| compound | symmetry | system | theory | remark | ionization energy [eV] |
|---|---|---|---|---|---|
| BaHoAgTe3 | Cmcm | (010) surface | ML-r²SCAN+rVV10 | 4f levels left out | 3.0 |
| Mg$_{2}$Cd$_{2}$Te$_{2}$SO(11$\bar{2}$) surface | #4 | - | ML-r²SCAN+rVV10 | - | 5.8 |
| LiAsTeO6 | P42nm | (100) surface | ML-r²SCAN | - | 8.5 |
| C5H8HfN2F4 | C2/c | (111) surface | ML-r²SCAN+rVV10 | - | 6.9 |
| CsAlCl$_{4}$(010) surface | #62 | - | ML-r²SCAN+rVV10 | - | 7.9 |
| Y$_{2}$InGa$_{3}$O$_{9}$(11$\bar{2}$0) surface | #185 | - | ML-r²SCAN | - | 6.3 |
| V11O4F37 | P-3m1 | (0001) surface | ML-r²SCAN | - | 7.8 |
| C13H9FO3 | P-1 | (2-11) surface | ML-r²SCAN+rVV10 | - | 5.7 |